# A fitted model's guesses for known or invented materials

Task: estimate the ML-r²SCAN result for In in Ti at 850 K.
Answer: free energy of segregation to grain boundaries -0.23 eV

Task: estimate the ML-r²SCAN result for gallium in hexagonal close-packed cobalt at 500 K.
Answer: free energy of segregation to grain boundaries -0.17 eV

Q: What does ML-r²SCAN give for the S impurity in Al at T = 450 K?
A: The free energy of segregation to grain boundaries is -1.09 eV.

Q: What does ML-r²SCAN give for the I impurity in Cu at T = 400 K?
A: The free energy of segregation to grain boundaries is -1.32 eV.

Task: estimate the ML-r²SCAN result for As in Ni at 550 K.
Answer: free energy of segregation to grain boundaries -0.64 eV

Task: estimate the ML-r²SCAN result for the Re impurity in Al at T = 400 K.
Answer: free energy of segregation to grain boundaries -0.31 eV

Task: estimate the ML-r²SCAN result for the Br impurity in Mo at T = 900 K.
Answer: free energy of segregation to grain boundaries -1.69 eV

Task: estimate the ML-r²SCAN result for the H impurity in W at T = 600 K.
Answer: free energy of segregation to grain boundaries -1.42 eV

Task: estimate the ML-r²SCAN result for I in Ir at 800 K.
Answer: free energy of segregation to grain boundaries -1.76 eV

Task: estimate the ML-r²SCAN result for the H impurity in Ir at T = 450 K.
Answer: free energy of segregation to grain boundaries -0.60 eV

Task: estimate the ML-r²SCAN result for the Au impurity in Ti at T = 800 K.
Answer: free energy of segregation to grain boundaries -0.33 eV

Q: What does ML-r²SCAN give for Ba in W at 550 K?
A: The free energy of segregation to grain boundaries is -3.08 eV.